ML-HSE06 predicts that triclinic S9Si4Zn in #2 has a predicted energy gap of 3.55 eV. an ML model of a learned potential predicts that melt-quenched amorphous SiAlTaON (22.7 at.% Si, 11 at.% Al, 1.8 at.% Ta, 61.4 at.% O and 3.2 at.% N) has a ρ_mass of 2.67 g/cc. ML-HSE06 predicts that the (100) orthorhombic perovskite potassium calcium trichloride surface (from the bulk band edges) has an ionisation energy of 8.67 eV. ML-HSE06 predicts that melt-quenched amorphous As-S-Si-Sb (39 at.% S, 14 at.% Si and 8 at.% Sb, balance As) (remark: a learned potential made the glass) has a predicted bandgap without tail states of 2.24 eV. ML-r²SCAN gives amorphous ZrO2 with a largely disordered Mg3Sr overlayer, interfacial oxygen 4.5 nm⁻² (remark: a learned potential made the glass; this method failed a lab check) an effective work function of 3.42 eV. ML-r2SCAN on a learned potential's paths predicts that Vac_N migration in monoclinic LaN3Sc2 in #12 (ion charge: -3, path: the easiest) has a migration barrier E_m of 1.64 eV. ML-r2SCAN+D3 gives amorphous Si33Te67 (remark: a learned potential made the glass) an energy of formation per atom of 0.01 eV per atom. ML-r²SCAN gives monoclinic BaCd3S4 in #13 an effective mass of holes of 1.12 m_e. ML-r2SCAN with HSE06 band edges gives Ni on Al's site in Ga2Al2As2O9 in Pbam (in the growth that favours it most) (remark: further charges may be stable) a formation energy ΔE_f with the Fermi level at the center of the bandgap of 0.66 eV. ML-r2SCAN+rVV10 with HSE06 band edges gives the rhombohedral NaScO2(0001)/hexagonal MoSe2(0001) interface an E_v(NaScO2) - E_v(MoSe2) of 0.30 eV. ML-HSE06 gives monoclinic AgAsKRb in #11 a predicted energy gap of 1.74 eV. ML-r2SCAN+rVV10 predicts that the (10-14) rhombohedral Ba2Nb2Rh surface in #166 has an E_vac − E_F of 2.58 eV.